Machine-learning estimates, not calculations

At the surrogate HSE level, the Ta–Si complex (Ta_Hf–Si_O) in monoclinic HfO2 [P21/c, monoclinic] (remark: shallow levels aren't counted) shows a triple acceptor level (2-/3-) below E_c of 0.16 eV.
According to surrogate HSE, the Ni–Cu complex (Ni_i–Cu_i) in Si has an E_bind (energy released on pairing) for neutral defects of 0.18 eV.